## BiSb2 (C2/m)
ML-r2SCAN+rVV10 results
Debye sound velocity v$_D$: 1.79 km s⁻¹

## YTi2Zn3Ir2Rh (Cmce)
ML-DFT-r2SCAN results
Debye sound velocity v$_D$: 2.56 km s⁻¹

## Ca3GaCu3Ni15 (C2/m)
ML-DFT-r2SCAN results
Debye sound velocity v$_D$: 3.32 km s⁻¹

## Zr6SnSi2 (P4/mbm)
ML-DFT-r2SCAN results
Debye sound velocity v$_D$: 3.73 km s⁻¹

## Mg16Sc24Al21Ni8C3 (I4/mmm)
ML-DFT-r2SCAN results
Debye sound velocity v$_D$: 4.48 km s⁻¹

## tetragonal Ca$_8$Hf$_{10}$Mg$_{12}$Ni$_5$Y$_{15}$ (P4/mmm)
ML-DFT-r2SCAN results
Debye sound velocity v$_D$: 2.60 km s⁻¹

## tetragonal PdSn$_2$SrZn (I$\bar{4}$m2)
ML-DFT-r2SCAN results
Debye sound velocity v$_D$: 2.02 km s⁻¹

## orthorhombic Nb$_{10}$NiV$_4$Zn (Pmn2$_1$)
ML-DFT-r2SCAN results
Debye sound velocity v$_D$: 2.85 km s⁻¹